At the ML-DFT-r2SCAN level, CaMgIn (P-62m) shows a formation energy of -0.41 eV/atom.
According to ML-r2SCAN+rVV10, the Mo-terminated MoB2(0001) (rhombohedral MoB2 type)–Ru(0001) interface (remark: this method failed a lab check) has a work of separation of 5.71 J/m².
At the ML-DFT-r2SCAN level, melt-quenched amorphous Co0.77Hf0.15B0.08 (remark: a learned potential made the glass; the modulus is about 15% above a fully relaxed glass's) shows a Young's modulus of 151 GPa.
According to ML-DFT-r2SCAN, V6Cd2Si (P-62m) has a shear modulus of 53 GPa.
At the ML-DFT-r2SCAN level, LaCo2Cu3 (P6/mmm) shows a shear modulus of 44.9 GPa.
According to ML-DFT-r2SCAN, ordered K0.6Na0.4VS2F2 (P2_1/m) has an estimated band gap of 0.78 eV.
At the ML-DFT-HSE06 level, Pb12H18N4NiO3 (P-1) shows an estimated band gap of 1.32 eV.
At the ML-DFT-HSE06 level, interstitial N in SrSN2 (R-3m) (remark: further charges may be stable) shows a transition level above valence band (0/-1) of 2.04 eV.
At the ML-r2SCAN+rVV10 level, glassy Te0.61Nb0.34Zn0.05O2.12 (remark: a learned potential made the glass) shows a formation energy of -1.78 eV/atom.
At the ML-r2SCAN+U level, KNp(PO4)2 (P-3) shows an estimated band gap of 1.61 eV.
At the ML-DFT-r2SCAN level, the (101) face of GaN2 (P4_32_12) shows a surface energy of 1.08 J/m2.
According to ML-r2SCAN with HSE06 band edges, an As_N center in beta-lithium boronitride (remark: further charges may be stable) has a transition level above valence band (+1/0) of 0.85 eV.
At the ML-r2SCAN+rVV10 with HSE06 band edges level, the YF3(111) (β-YF3 type)–Ga(010) interface shows an electron barrier of 4.06 eV.
At the ML-r2SCAN+rVV10 with HSE06 band edges level, monolayer MoS2 on Cd(0001) (remark: this method failed a lab check) shows an electron barrier of 0.23 eV.
At the ML-r2SCAN with HSE06 band edges level, a Ge_Ti center in defect spinel Zn2Ti3O8 (at the chemical potential limit most favorable to the defect) (remark: further charges may be stable) shows a formation energy with Fermi level in mid gap of 0.18 eV.
At the ML-DFT-r2SCAN level, a V_O^{0} center in Ra5Nb4O15 (P-3m1) (under oxygen-rich conditions) shows a formation energy of 5.85 eV.
At the ML-DFT-r2SCAN level, Sr6N3HCl2 (P-3m1) shows a hole mass of 17.2 m_e.
According to ML-DFT-r2SCAN, amorphous Si92Se8 oxynitride with 50% N (remark: a learned potential made the glass) has a static dielectric constant of 6.41.
According to ML-DFT-r2SCAN, a V_Ga^{0} center in Sr4Ti3Ga2Si6O25 (C2) (under gallium-rich conditions) has a formation energy of 9.30 eV.
According to ML-HSE06 + spin-orbit coupling, the ZnCdSe (31.25% Zn)–In0.75Ga0.25As0.3125P0.6875 heterointerface, coherently strained to (110)-oriented Ge (remark: this method failed a lab check) has an electron barrier from the first layer into the second of 0.21 eV.
At the ML-DFT-r2SCAN level, glassy Si0.98Sr0.02Ox (remark: a learned potential made the glass) shows a formation energy of -2.93 eV/atom.
At the ML-r2SCAN with HSE06 band edges level, Li on Mg's site in BaMg2As2 (P-3m1) (remark: further charges may be stable) shows a transition level above valence band (0/-1) of 0.08 eV.
According to an ML model of a dielectric-dependent hybrid + spin-orbit coupling, β-Al0.75In0.25GaO3/β-Al1.5In0.25Ga0.25O3 on β-Al0.25Ga1.75O3(010) (remark: this method failed a lab check) has an electron barrier from the first layer into the second of 0.47 eV.
According to ML-r2SCAN+rVV10, glassy Y0.54Hf0.37Nb0.09O1.78 (remark: a learned potential made the glass) has a density of 6.79 g/cm³.